{"formula": "NaK2P", "sg": "Fm-3m", "xc": "ML-r2SCAN+rVV10", "valence-band hole effective mass [m_e]": 1.79}
{"formula": "K2NaAsO4", "sg": "P2_1/m", "xc": "ML-r²SCAN", "valence-band hole effective mass [m_e]": 8.1}
{"formula": "C7H5Cl5OTi", "sg": "P-1", "xc": "ML-r²SCAN", "valence-band hole effective mass [m_e]": 7.5}
{"formula": "Cs2CaV2O7", "sg": "P2_1/c", "xc": "ML-r²SCAN", "valence-band hole effective mass [m_e]": 12.9}